Neither calculated nor measured, every value below is a machine-learned model's estimate of what the named method would find. Some random noise has been added.

For the defect in germanium made by adding the Li interstitial to a single B4V defect, the interstitial binding energy (relative to the existing neutral cluster and a distant neutral interstitial, positive if bound) at the surrogate HSE06 level of theory is 2.43 eV.
Entry for substitutional Mn with Ga at a site normally held by Ge as its nearest neighbour in germanium: surrogate HSE06 neutral binding energy (referenced to the two isolated neutral defects, positive if pairing is favoured) = 0.0 eV.
For a complex of Sn occupying one Hf site and Li substituting for Hf at nearest-neighbour separation in polar orthorhombic HfO2 (remark: all defects neutral), the pair binding energy expected from surrogate HSE06 is 0.55 eV.
Density functional theory with surrogate HSE06 puts the defect-pair binding energy for a defect pair in cubic BN with one Fe atom in an interstitial position next to the Au_i defect (remark: all defects neutral) at 3.0 eV.
Method: surrogate r2SCAN; property: segregation energy; structure: a single O interstitial in the interfacial region of amorphous Ga0.9Al0.1O1.5/Si(001) (remark: an idealized interface; a learned potential made the glass); value: -1.5 eV.
In the surrogate r2SCAN description of Ni(001)/Y2SiO5(001) (X2 oxyorthosilicate structure) with 6.2 H atoms per square nanometre between film and substrate (remark: not checked against measurements), the film-substrate work of separation (including relaxation, with the impurity remaining on the surface where it is more stable) is 0.96 J/m².
For an empty Si lattice site next to the Re-on-Si substitution in SiGe (remark: all defects neutral), the surrogate HSE06 pair binding energy is 1.10 eV.
If you need the interfacial segregation energy (energy at the preferred interface site, taking the semiconductor interior as zero) for one As atom in place of a host Si atom sitting between the CaGe2 film and the Si(111) surface (remark: an idealized interface), surrogate r2SCAN gives -1.3 eV.
If you need the interface segregation energy for interstitial Li where HfW2 meets Si(110) (remark: an idealized interface), surrogate r2SCAN gives -0.2 eV.
Modelling the In-on-Ge substitution in the interfacial region of La/Ge(001) (remark: an idealized interface) with surrogate r2SCAN, one finds that the interface segregation energy (referenced to the dopant inside the semiconductor, negative if the best interface site attracts it) is -1.3 eV.
The table lists the surrogate HSE06 stepwise interstitial binding energy for interstitial Ta held at a single BV defect in silicon (remark: all defects neutral) as 4.0 eV.
For the pair dissociation energy (energy needed to split the neutral pair into isolated neutral defects) of interstitial Ag in the first coordination shell of the Pd-on-Cu substitution in Cu2O (Pn-3m), surrogate HSE06 yields about 1.2 eV.
Note that the surrogate HSE06 binding energy (cost of moving the two defects far apart, all species neutral) for Ni occupying one Si site paired with one Ta atom in an interstitial position at nearest-neighbour distance in SiGe (F-43m) is 2.24 eV.
Result for Sc5Si3 on Si(111) with an extra Zr atom between lattice sites at the interface (remark: an idealized interface), surrogate r2SCAN level, segregation energy (dopant energy at the best interface site minus that inside the semiconductor): -2.3 eV.
